Estimated by a model fitted to DFT

ML-HSE run on cuprite Cu2O, substitutional zirconium on the copper site neighboring the nitrogen interstitial finished: pair binding energy (n-type limit, E_F = E_c, positive = bound) = 1.04 eV
estimated HSE run on 4H-SiC, iron interstitial neighboring the nickel interstitial finished: pair binding energy ((Fe_i-Ni_i)^{••} from Fe_i^{•} + Ni_i^{•}, positive = bound) = 0.14 eV
ML-estimated HSE run on beta-Si3N4, substitutional sulfur on the nitrogen site neighboring silicon on the nitrogen site finished: pair binding energy ((S_N-Si_N)^{••} from S_N^{•} + Si_N^{•}, positive = bound) = -0.42 eV
surrogate HSE run on zinc-blende GaAs, arsenic monovacancy neighboring the iron interstitial finished: pair binding energy ((V_As-Fe_i)^{•} from V_As^{•} + Fe_i^{×}, positive = bound) = 1.17 eV
ML-HSE run on β-Ga2O3 (space group C2/m), substitutional iodine on the oxygen site neighboring substitutional silicon on the gallium site finished: pair binding energy ((I_O-Si_Ga)^{••••} from I_O^{•••} + Si_Ga^{•}, positive = bound) = -1.33 eV
ML-estimated HSE run on diamond cubic Si (space group Fd-3m), germanium at a substitutional site neighboring the manganese interstitial finished: pair binding energy (neutral defects, positive = bound) = 0.02 eV
estimated HSE run on baddeleyite-type HfO2, substitutional boron on the hafnium site neighboring substitutional niobium on the hafnium site finished: pair binding energy (neutral defects, positive = bound) = 3.34 eV
estimated HSE run on α-quartz SiO2, substitutional sulfur on the oxygen site neighboring substitutional zinc on the silicon site finished: pair binding energy ((S_O-Zn_Si)^{×} from S_O^{×} + Zn_Si^{×}, positive = bound) = 4.07 eV